Estimated by a model fitted to DFT

| formula | functional | remark | result |
|---|---|---|---|
| P4/mmm FePt(100) on I41md TaAs(103) | surrogate r2SCAN+rVV10 | - | work of separation per unit area 3.15 J m-2 |
| orthorhombic GeF<sub>2</sub>(011) on top of trigonal AlPO<sub>4</sub>(0001) | surrogate r2SCAN+rVV10 | - | work of separation per unit area 1.56 J m-2 |
| cubic ZrN(100) on top of hexagonal Hf<sub>5</sub>Ge<sub>3</sub>(10-10) | surrogate r2SCAN+rVV10 | - | work of separation per unit area 3.08 J m-2 |
| cubic ZnGa<sub>2</sub>O<sub>4</sub>(100) on top of cubic LiCl(100) | surrogate r2SCAN+rVV10 | - | work of separation per unit area 0.78 J m-2 |
| tetragonal RbAgO(110) on top of monoclinic YTaO<sub>4</sub>(001) | surrogate r2SCAN+rVV10 | - | work of separation per unit area 0.52 J m-2 |
| orthorhombic CoGe<sub>2</sub>(111) on top of cubic Si(100) | surrogate r2SCAN+rVV10 | this method failed a lab check: work of separation | work of separation per unit area 2.13 J m-2 |
| hexagonal Pd<sub>2</sub>Ge(11-21) on top of rhombohedral TlSbTe<sub>2</sub>(11-20) | surrogate r2SCAN+rVV10 | this method failed a lab check: work of separation | work of separation per unit area 1.01 J m-2 |
| hexagonal YCu<sub>5</sub>(11-21) on top of tetragonal SrGa<sub>4</sub>(101) | surrogate r2SCAN+rVV10 | - | work of separation per unit area 2.62 J m-2 |
| hexagonal Na<sub>3</sub>As(0001) on top of cubic BaF<sub>2</sub>(111) | surrogate r2SCAN+rVV10 | - | work of separation per unit area 0.43 J m-2 |
| hexagonal ScB<sub>2</sub>(10-11) on top of tetragonal Ga<sub>2</sub>AsP(112) [zincblende (110)] | surrogate r2SCAN+rVV10 | this method failed a lab check: work of separation | work of separation per unit area 1.69 J m-2 |
| Fm-3m Rh(111) on Fd-3m Ge(100) | surrogate r2SCAN+rVV10 | this method failed a lab check: work of separation | work of separation per unit area 3.02 J m-2 |
| hexagonal WN(0001) on top of α-SnWO<sub>4</sub>(010) | surrogate r2SCAN+rVV10 | this method failed a lab check: work of separation | work of separation per unit area 1.45 J m-2 |
| rhombohedral RbHoS<sub>2</sub>(10-14) on top of orthorhombic Ca<sub>2</sub>SiO<sub>4</sub>(010) | surrogate r2SCAN+rVV10 | - | work of separation per unit area 0.9 J m-2 |
| hexagonal WB<sub>2</sub>(0001) on top of trigonal BeF<sub>2</sub>(10-10) | surrogate r2SCAN+rVV10 | this method failed a lab check: work of separation | work of separation per unit area 1.05 J m-2 |
| Fm-3m Al(111) on Pm-3m NdZn(110) | surrogate r2SCAN+rVV10 | - | work of separation per unit area 2.08 J m-2 |
| orthorhombic Pd<sub>2</sub>B(101) on top of kagome CoSn(10-10) | surrogate r2SCAN+rVV10 | - | work of separation per unit area 2.88 J m-2 |
| orthorhombic Nb<sub>2</sub>C(100) on top of CaCu5-type YCo<sub>5</sub>(10-10) | surrogate r2SCAN+rVV10 | - | work of separation per unit area 4.72 J m-2 |
| fcc Ag(100) on top of spinel ZnCr<sub>2</sub>O<sub>4</sub>(100) | surrogate r2SCAN+rVV10 | this method failed a lab check: work of separation | work of separation per unit area 1.42 J m-2 |
| η′-Cu<sub>6</sub>Sn<sub>5</sub>(100) on top of hexagonal Mg(10-11) | surrogate r2SCAN+rVV10 | - | work of separation per unit area 1.72 J m-2 |
| hcp Os(10-11) on top of bcc K(100) | surrogate r2SCAN+rVV10 | - | work of separation per unit area 1.38 J m-2 |
| hexagonal MnAs(10-10) on top of orthorhombic RbO(011) | surrogate r2SCAN+rVV10 | this method failed a lab check: work of separation | work of separation per unit area 0.31 J m-2 |
| Sn(100)/ZnF<sub>2</sub>(110) | surrogate r2SCAN+rVV10 | this method failed a lab check: a work of adhesion's change between two substrates | interface separation energy 0.43 J m-2 |
| hexagonal CuS(0001) on top of rhombohedral Ti<sub>2</sub>O<sub>3</sub>(11-20) | surrogate r2SCAN+rVV10 | - | work of separation per unit area 1.15 J m-2 |
| L12 VRh<sub>3</sub>(100) on top of tetragonal ZrO<sub>2</sub>(100) | surrogate r2SCAN+rVV10 | this method failed a lab check: work of separation | work of separation per unit area 2.2 J m-2 |